Estimates for ideal, clean interfaces

Im-3m Nb(100) on Pm-3m SmRh(100) by estimated r2SCAN+rVV10 => work of interfacial separation 4.6 J/m2
I4/mmm VNi3(001) on Pm-3m PrMg(100) by estimated r2SCAN+rVV10 => work of interfacial separation 3.31 J/m2
rubidium iodide (100) [Fm-3m] on an yttrium disilicate (110) [C2/m] substrate by estimated r2SCAN+rVV10 => work of interfacial separation 0.38 J/m2
I4/mmm NbGa3(101) on P63/mmc BaNiO3(10-10) by estimated r2SCAN+rVV10 (remark: this method failed a lab check: work of separation) => work of interfacial separation 1.37 J/m2
molybdenum (100) [Im-3m] on an actinium oxychloride (001) [P4/nmm] substrate by estimated r2SCAN+rVV10 (remark: this method failed a lab check: work of separation) => work of interfacial separation 0.89 J/m2
actinium (100) [Fm-3m] on a Na3OCl (100) [Pm-3m] substrate by estimated r2SCAN+rVV10 (remark: this method failed a lab check: work of separation) => work of interfacial separation 1.22 J/m2
Fm-3m Pt(100) on P4/mmm TiAlN2(001) [rock salt (100)] by estimated r2SCAN+rVV10 => work of interfacial separation 3.93 J/m2
R-3m Bi4Se3(0001) on R-3c Ga2O3(01-12) by estimated r2SCAN+rVV10 (remark: this method failed a lab check: work of separation) => work of interfacial separation 0.51 J/m2